Neural-network predictions for real and hypothetical materials (not simulated directly):

When the SnZnBi2O6(100) surface (space group P21/c) (from the bulk band edges) is calculated with ML-hybrid DFT (HSE06), the valence band maximum below the vacuum level is 6.4 eV. When AlGaCo (space group Pmm2) is calculated with ML-DFT (r2SCAN), the estimated bandgap is 0.0 eV. We ran ML-r²SCAN+rVV10 on the C2/m BiSe2(100)/P21/m In6S7(101) interface (remark: this method failed a lab check) and found that its work of separation W_sep is 0.6 J m⁻². We ran ML-hybrid DFT (HSE06) on IrTaSrO6 (space group P312) and found that its high-frequency relative permittivity is 4.9. When Pd4YbP2 (space group P42/mnm) is calculated with ML-DFT (r2SCAN), the compression modulus is 152 GPa. We ran ML-DFT (r2SCAN) on PbSiO4 (space group I-4) and found that its estimated bandgap is 2.3 eV. When an amorphous Be0.5Ge0.5O1.09N0.27/4H-SiC stack is calculated with ML-r²SCAN with hybrid band edges (remark: a learned potential made the glass; this method failed a lab check), the conduction band offset (insulator minus the semiconductor) is 0.3 eV. We ran ML-r²SCAN+U on Cs3Nb2CrNi2O4F11 (space group P1) and found that its estimated bandgap is 1.7 eV. When an amorphous Ga0.6Si0.4O1.7/4H-SiC stack is calculated with ML-r²SCAN with hybrid band edges (remark: a learned potential made the glass; this method failed a lab check), the conduction band offset (insulator minus the semiconductor) is 0.2 eV. We ran ML-DFT (r2SCAN) on amorphous Zn52Ge19W15Sn14 oxide (remark: a learned potential made the glass) and found that its static dielectric constant is 13. We ran ML-DFT (r2SCAN) on RbBCF6 (space group P21/c) and found that its shear modulus G is 5 GPa. We ran ML-DFT (r2SCAN) on CrSi11O25 (space group C2) and found that its average electron effective mass is 39 m₀. We ran ML-DFT (r2SCAN) on SnAu6Ge3Si6P12 (space group R3m) and found that its estimated bandgap is 0.3 eV. We ran ML-hybrid DFT (HSE06) on Al on Mg's site in MgO (space group Fm-3m) (remark: further charges may be stable) and found that its ε(+1/0) − Ev is 6.6 eV. We ran ML-r²SCAN+rVV10 on Dy10H10N2NiS8 (space group P21/c) and found that its mh is 1.7 m₀. When ErSi/H-terminated diamond(100) is calculated with ML-r²SCAN with HSE06 band edges (remark: this method failed a lab check; 4f levels left out), the Schottky barrier Φn is 3.9 eV.